Predictions of a model fitted to DFT for real and hypothetical materials (not first-principles results)

Task: estimate the ML-r2SCAN meta-GGA result for As1 Rh1 Se1 in No. 77.
Answer: optical permittivity ε_opt 19.2

Task: estimate the ML-HSE06 hybrid DFT result for CsAgTe3 in C2/c.
Answer: optical permittivity ε_opt 10.2

Task: estimate the ML-r²SCAN and r²SCAN+rVV10 result for Au2SnS3 in Cmc21.
Answer: optical permittivity ε_opt 6.72

Q: What does ML-r2SCAN meta-GGA give for Sc3AsBr4O17 in P-3?
A: The optical permittivity ε_opt is 3.16.

Task: estimate the ML-r²SCAN and r²SCAN+rVV10 result for TeGa2 in P21/c.
Answer: optical permittivity ε_opt 16.3

Task: estimate the ML-r2SCAN meta-GGA result for BaLi5GeSbSe2S6 in P21/c.
Answer: ion-clamped dielectric constant (r²SCAN) 4.74

Q: What does ML-r²SCAN and HSE06 give for Y3MnAsS7 in P63?
A: The optical permittivity ε_opt is 6.84.

Q: What does ML-r²SCAN and r²SCAN+rVV10 give for Mn3 O10 V2 in No. 12?
A: The optical permittivity ε_opt is 6.61.

Task: estimate the ML-r²SCAN and HSE06 result for Cs1 O4 Re1 in No. 141.
Answer: optical permittivity ε_opt 2.44

Task: estimate the ML-HSE06 hybrid DFT result for LaMnCrO6 in P-31c.
Answer: optical permittivity ε_opt 5.82

Q: What does ML-HSE06 hybrid DFT give for paracostibite (CoSbS)?
A: The optical permittivity ε_opt is 17.4.

Q: What does ML-r2SCAN meta-GGA give for N2 O1 Ti2 in No. 12?
A: The ion-clamped dielectric constant (r²SCAN) is 10.1.